1. BaGe0.5Ti0.5O3–CaZrO3 heterointerface grown on BaTi0.5Ge0.5O3(001): an ML model of a dielectric-dependent hybrid+SOC (remark: this method failed a lab check) conduction band offset E_c(CaZrO3) − E_c(BaTi0.5Ge0.5O3) 1.4 eV
2. PbTiO3/BaHf0.75Sn0.25O3 on BaTiO3(001): an ML model of a dielectric-dependent hybrid+SOC (remark: this method failed a lab check) conduction band offset E_c(BaHf0.75Sn0.25O3) − E_c(PbTiO3) 2.5 eV
3. CaHfO3/BiAl0.5Y0.5O3 on Ba0.5Sr0.5HfO3(001): an ML model of a dielectric-dependent hybrid+SOC (remark: this method failed a lab check) conduction band offset E_c(BiAl0.5Y0.5O3) − E_c(CaHfO3) -2.2 eV
4. BaTi0.25Hf0.75O3–SrSnO3 heterointerface grown on SrTiO3(001): an ML model of a dielectric-dependent hybrid+SOC (remark: this method failed a lab check) conduction band offset E_c(SrSnO3) − E_c(BaHf0.75Ti0.25O3) -0.4 eV
5. Ca0.5Sr0.5SnO3–NaSbO3 heterointerface grown on NaTaO3(001): an ML model of a dielectric-dependent hybrid+SOC (remark: this method failed a lab check) conduction band offset E_c(NaSbO3) − E_c(Sr0.5Ca0.5SnO3) -1.8 eV
6. BiAl0.75Sc0.25O3/LaAlO3 on NaTa0.5Sb0.5O3(001): an ML model of a dielectric-dependent hybrid+SOC (remark: this method failed a lab check) conduction band offset E_c(LaAlO3) − E_c(BiAl0.75Sc0.25O3) 1.5 eV
7. β-Ga1.5In0.5O3–β-AlGaO3 heterointerface grown on β-AlGaO3(010): an ML model of a dielectric-dependent hybrid+SOC (remark: this method failed a lab check) conduction band offset E_c(β-AlGaO3) − E_c(β-In0.5Ga1.5O3) 1.8 eV
8. SrSn0.25Hf0.75O3–BaZrO3 heterointerface grown on Y0.5Bi0.5Sc0.25Lu0.75O3(001): an ML model of a dielectric-dependent hybrid+SOC (remark: this method failed a lab check) conduction band offset E_c(BaZrO3) − E_c(SrHf0.75Sn0.25O3) -1.2 eV
9. La0.5Y0.5ScO3/PbZrO3 on LaInO3(001): an ML model of a dielectric-dependent hybrid+SOC (remark: this method failed a lab check) conduction band offset E_c(PbZrO3) − E_c(La0.5Y0.5ScO3) -1.9 eV
10. KNbO3–SrZrO3 heterointerface grown on LaScO3(001): an ML model of a dielectric-dependent hybrid+SOC (remark: this method failed a lab check) conduction band offset E_c(SrZrO3) − E_c(KNbO3) 2.5 eV
11. β-AlGaO3–β-AlGa0.5In0.5O3 heterointerface grown on β-Al0.75In0.5Ga0.75O3(010): an ML model of a dielectric-dependent hybrid+SOC (remark: this method failed a lab check) conduction band offset E_c(β-AlIn0.5Ga0.5O3) − E_c(β-AlGaO3) -0.9 eV
12. Pb0.5Ba0.5HfO3–K0.5Na0.5Ta0.5Nb0.5O3 heterointerface grown on SrTiO3(001): an ML model of a dielectric-dependent hybrid+SOC (remark: this method failed a lab check) conduction band offset E_c(K0.5Na0.5Ta0.5Nb0.5O3) − E_c(Ba0.5Pb0.5HfO3) -1.1 eV